Estimates from a network trained on simulations for materials that may not exist (not simulated directly):

## single-layer molybdenum disulfide contacted by PdBi₂
ML-r2SCAN+rVV10 results
ideal work of separation (unrelaxed): 0.37 J/m2

## trigonal InCrNbO₇ in P3
ML-r2SCAN+rVV10 results
predicted Eg: 2.34 eV